## glassy S29Sb38Se12Si21
ML-r²SCAN+D3 results
remark: a learned potential made the glass
estimated E_g excluding tail states: 1.5 eV

## monoclinic Ca2Pb2SO8 (P2_1/c, monoclinic)
ML-hybrid DFT (HSE06) results
estimated energy band gap: 4.5 eV

## CsV4O10 (P-1)
ML-hybrid DFT (HSE06) results
optical dielectric constant: 4.1

## orthorhombic Mg2RhI (Pbam, orthorhombic)
ML-r²SCAN+rVV10 results
Tr(κ_L)/3 of the isotopically pure material at room temperature (BTE, r2SCAN functional): 1.8 W m-1 K-1

## triclinic C13H11NaClN3 (P-1, triclinic)
ML-r²SCAN+rVV10 results
valence-band hole effective mass: 9 m_e

## LaSn3 contact to 3C-SiC(110)
ML-DFT (r2SCAN) results
interfacial energy: 2.0 J m⁻²

## trigonal CrN5Mo6 (P-3m1, trigonal)
ML-DFT (r2SCAN) results
electron-phonon resistivity at 300 K: 34 μΩ·cm

## Li3(H2SO4)(HSO4)3 (P1)
ML-hybrid DFT (HSE06) results
estimated energy band gap: 8.1 eV